Machine-learning estimates for real and hypothetical materials:

Calculations on the (001) surface plane of Sr2SbO4 (space group P21/c, no. 14) with ML-r2SCAN meta-GGA yield an ionization energy of 3.70 eV.
With ML-r2SCAN meta-GGA, we obtain for the (10-10) surface of CoSe (space group P63mc) an ionization energy of 5.46 eV.
Calculations on the (111) surface plane of ZrGeO4 (space group P2/c, no. 13) with ML-r2SCAN meta-GGA yield an ionization energy of 7.49 eV.
Calculations on the (103) surface plane of AgSbSiO5 (space group Pnna, no. 52) with ML-r2SCAN meta-GGA yield an ionization energy of 6.10 eV.
With ML-r2SCAN meta-GGA, we obtain for the (021) surface plane of Ra3BeSi4N8 (space group P-1, no. 2) an ionization energy of 2.54 eV.
Calculations on the (100) surface plane of NaErO2 (space group P21/c, no. 14) with ML-r2SCAN meta-GGA (remark: 4f levels left out) yield an ionization energy of 4.35 eV.
Calculations on the (10-10) surface plane of Cs2OS (space group P-3m1, no. 164) with ML-r2SCAN+rVV10 yield an ionization energy of 2.32 eV.
Calculations on the (010) surface plane of NaAgSiS3 (space group C2221, no. 20) with ML-r2SCAN+rVV10 yield an ionization energy of 5.40 eV.
With ML-r2SCAN meta-GGA, we obtain for the (103) surface plane of Ca5Se4S (space group Immm, no. 71) an ionization energy of 4.96 eV.
Calculations on the (100) surface plane of BaLa4Cr4TiO15 (space group Cmmm, no. 65) with ML-r2SCAN meta-GGA yield an ionization energy of 4.26 eV.
Calculations on the (0001) surface plane of KNbO3 (space group R-3, no. 148) with ML-r2SCAN+rVV10 yield an ionization energy of 4.19 eV.
With ML-r2SCAN meta-GGA, we obtain for the (110) surface plane of cubic Ca2Si an ionization energy of 3.17 eV.
With ML-r2SCAN+rVV10, we obtain for the (0001) surface of P2TeCl (space group R-3m) an ionization energy of 5.69 eV.
With ML-r2SCAN meta-GGA, we obtain for the (112) surface plane of CsRbUO4 (space group I4mm, no. 107) an ionization energy of 4.20 eV.
With ML-r2SCAN meta-GGA, we obtain for the (111) surface plane of K2Pt(CN)4 (space group I4/mcm, no. 140) an ionization energy of 5.62 eV.
With ML-r2SCAN meta-GGA, we obtain for the (120) surface plane of NaB3O5 (space group Pna21, no. 33) an ionization energy of 6.24 eV.
With ML-r2SCAN meta-GGA, we obtain for the (001) surface of BaSrSn (space group Pnma) an ionization energy of 2.26 eV.
Calculations on the (001) surface plane of MoO3 (space group P21/c, no. 14) with ML-r2SCAN meta-GGA yield an ionization energy of 8.06 eV.
With ML-r2SCAN+rVV10, we obtain for the (011) surface of KBSe4 (space group C2/c) an ionization energy of 4.80 eV.
With ML-r2SCAN+rVV10, we obtain for the (0001) surface plane of ZnGe2Cl6 (space group P-31m, no. 162) an ionization energy of 6.91 eV.
With ML-r2SCAN+rVV10, we obtain for the (112) surface of BaYAuTe3 (space group Pnma) an ionization energy of 4.66 eV.
With ML-r2SCAN meta-GGA, we obtain for the (131) surface plane of Rb4ErZn12BiO17 (space group C2/m, no. 12) (remark: 4f levels left out) an ionization energy of 4.35 eV.
With ML-DFT (PBEsol), we obtain for the (110) surface plane of double perovskite Ba2MgTeO6 an ionization energy of 5.74 eV.
Calculations on the (10-2) surface plane of BaMnSe2 (space group P21/c, no. 14) with ML-r2SCAN+rVV10 yield an ionization energy of 4.34 eV.
Calculations on the (310) surface plane of Sr2Sc2O5 (space group Cmcm, no. 63) with ML-r2SCAN meta-GGA yield an ionization energy of 4.35 eV.
Calculations on the (001) surface plane of Hg3V2O6 (space group P-1, no. 2) with ML-r2SCAN meta-GGA yield an ionization energy of 6.58 eV.
With ML-r2SCAN meta-GGA, we obtain for the (121) surface of RbErHgTe3 (space group Cmcm) (remark: 4f levels left out) an ionization energy of 4.84 eV.
With ML-r2SCAN+rVV10, we obtain for the (210) surface plane of CsSiF3 (space group Pnma, no. 62) an ionization energy of 5.24 eV.
Calculations on the (010) surface plane of α-Eu2Mo3O12 with ML-r2SCAN+U+rVV10 yield an ionization energy of 8.06 eV.
With ML-r2SCAN+rVV10, we obtain for the (001) surface plane of ZnAl2SnP4 (space group I-42m, no. 121) an ionization energy of 5.45 eV.
Calculations on the (010) surface of MgZn2Se3 (space group Cmc21) with ML-r2SCAN meta-GGA yield an ionization energy of 6.28 eV.
Calculations on the (10-10) surface plane of langasite-type Sr3Fe3TaSi2O14 with ML-r2SCAN meta-GGA yield an ionization energy of 5.78 eV.